ZrFe5Ge (space group P4/nmm) / ML-DFT-r2SCAN / ħω_p: 3.36 eV
trigonal LaBa2SiP (space group P-31c) / ML-DFT-r2SCAN / ħω_p: 0.43 eV
monoclinic YNb2Mn9 (space group C2/m) / ML-DFT-r2SCAN / ħω_p: 1.23 eV
GaZr2MoN5 (space group P-1) / ML-DFT-r2SCAN / ħω_p: 1.34 eV
tetragonal LaTaSi (space group P4/nmm) / ML-DFT-r2SCAN / ħω_p: 3.24 eV
tetragonal Y4GaPt (space group I422) / ML-DFT-r2SCAN / ħω_p: 2.32 eV
cubic Ca9Al6Sn8Ge4 (space group Fm-3m) / ML-DFT-r2SCAN / ħω_p: 1.71 eV
Ti3Cd33Fe2Hg9 (space group R3m) / ML-DFT-r2SCAN / r2SCAN plasma frequency: 3.04 eV